Values estimated by a neural network for materials that may not exist.

With ML-r2SCAN with HSE06 band edges, we obtain for c-BN(001) contacted by Ca2N (remark: this method failed a lab check) a Schottky barrier Φn of 2.94 eV.
Calculations on diamond(111) contacted by TaGe2 with ML-r2SCAN with HSE06 band edges (remark: this method failed a lab check) yield a Schottky barrier Φn of 4.06 eV.
Calculations on Si(110) contacted by La3In with ML-r2SCAN with HSE06 band edges (remark: this method failed a lab check) yield a Schottky barrier Φn of 0.44 eV.
With ML-r2SCAN with HSE06 band edges, we obtain for AlGaN2(0001) contacted by Co (remark: this method failed a lab check) a Schottky barrier Φn of 2.24 eV.
With ML-r2SCAN with HSE06 band edges, we obtain for TiSb2 on ZnO(0001) (remark: this method failed a lab check) a Schottky barrier Φn of -0.79 eV.
With ML-r2SCAN with HSE06 band edges, we obtain for c-BN(110) contacted by ScNiGa2 (remark: this method failed a lab check) a Schottky barrier Φn of 2.83 eV.
Calculations on YB2 on ZnTe(110) with ML-r2SCAN with HSE06 band edges (remark: this method failed a lab check) yield a Schottky barrier Φn of 0.95 eV.
Calculations on InAs(110) contacted by Au3Cu with ML-r2SCAN with HSE06 band edges (remark: this method failed a lab check) yield a Schottky barrier Φn of -0.29 eV.
Calculations on CdTe(110) contacted by Gd3Si5 with ML-r2SCAN with HSE06 band edges (remark: this method failed a lab check; 4f levels left out) yield a Schottky barrier Φn of 0.07 eV.
Calculations on Si(111) contacted by NbB2, with segregated S with ML-r2SCAN with HSE06 band edges (remark: this method failed a lab check) yield a Schottky barrier Φn of 0.41 eV.
With ML-r2SCAN with HSE06 band edges, we obtain for SiGe(110) contacted by AuAl2 (remark: this method failed a lab check) a Schottky barrier Φn of 0.83 eV.
Calculations on O-terminated diamond(100) contacted by AuCu3 with ML-r2SCAN with HSE06 band edges (remark: this method failed a lab check) yield a Schottky barrier Φn of 3.14 eV.
With ML-r2SCAN with HSE06 band edges, we obtain for Lu3Si5 on diamond(001) (remark: this method failed a lab check) a Schottky barrier Φn of 4.35 eV.
Calculations on Si(111) contacted by W2B, with segregated Al with ML-r2SCAN with HSE06 band edges (remark: this method failed a lab check) yield a Schottky barrier Φn of 0.54 eV.
Calculations on ZnO(0001) contacted by IrGa with ML-r2SCAN with HSE06 band edges (remark: this method failed a lab check) yield a Schottky barrier Φn of -0.06 eV.
Calculations on diamond(100) contacted by ZrNi2Ga with ML-r2SCAN with HSE06 band edges (remark: this method failed a lab check) yield a Schottky barrier Φn of 4.15 eV.